Learned estimates of DFT results for materials that may not exist.

compound & symmetry & method & static dielectric constant \\
\hline
PdIn2O5 & C2/c & ML-r2SCAN+U and HSE06 & 13.5 \\
thorium(IV) nitride & Fd-3m & ML-r²SCAN & 40.9 \\
PN5S3F2 & R3m & ML-r²SCAN & 4.28 \\
Rb2Sb4S7 & P21/c & ML-r2SCAN+rVV10 & 23.8 \\
MgSeO3·2H2O & P21/c & ML-r²SCAN & 5.87 \\
Rb5NaO2Se & P4/mmm & ML-r2SCANh & 10.8 \\
magnesium boron nitride & P63/m & ML-r²SCAN & 10.9 \\
barium fluoroiodide & P4/nmm & ML-r2SCAN and r2SCAN+rVV10 & 8.3 \\
ZnNaP & P63/mmc & ML-r2SCAN+rVV10 & 14.0 \\
Na2O2 & P63/mmc & ML-r2SCANh & 5.82 \\
praseodymium oxyselenide & I4/mmm & ML-r²SCAN & 20.4 \\
Bi3Ag10CuY6Se19 & P1 & ML-r²SCAN & 28.5 \\
CoNiCaF6 & P-6m2 & ML-r2SCAN+U and HSE06 & 6.32 \\
Al3K4Si3O12Cl sodalite & - & ML-r²SCAN & 5.20 \\
Ni2MnO6H6 & P21/c & ML-r2SCAN+U, with HSE06's ε∞ & 7.8 \\
SnMgP4O12 & C2/c & ML-r2SCAN+U and HSE06 & 9.7 \\